Surrogate-model predictions

formula, functional, remark, interfacial work of separation [J/m2]
I4/mmm Y2BiO2(103) on P-6m2 ZrTe(10-11), ML-r2SCAN+rVV10, -, 1.58
P-3m1 Sm2O2S(0001) on R-3m TlSbTe2(0001), ML-r2SCAN+rVV10, -, 0.24
Pbam Ru5Si3(100) on P42/nmc ZrO2(101), ML-r2SCAN+rVV10, this method failed a lab check: work of separation, 1.66
Pmmn TaNi3(010) deposited on P6222 NbGe2(0001), ML-r2SCAN+rVV10, -, 4.16
P63mc Ru7B3(10-10) deposited on Fm-3m Ag(100), ML-r2SCAN+rVV10, -, 2.85
Fm-3m TiC(100) deposited on P4/mmm NbRu(101), ML-r2SCAN+rVV10, -, 3.86
Fd-3m Si(111) deposited on P212121 Ag2SiO3(010), ML-r2SCAN+rVV10, -, 2.59
Cmcm YGe3(021) deposited on Imm2 Cu2GeTe3(101), ML-r2SCAN+rVV10, -, 1.15
Li(110)/HfO2(100) (polar orthorhombic hafnia structure), ML-r2SCAN+rVV10, this method failed a lab check: a work of adhesion's change between two substrates, 1.56
Pm-3m TmMg(100) on Pnma SrHfO3(010), ML-r2SCAN+rVV10, this method failed a lab check: work of separation, 1.91
Os(0001) on Si3N4(0001) (β-silicon nitride structure), ML-r2SCAN+rVV10, this method failed its lab check, 2.86
Pm-3m Pd3Sn(110) deposited on Pnnm CrB4(101), ML-r2SCAN+rVV10, -, 3.18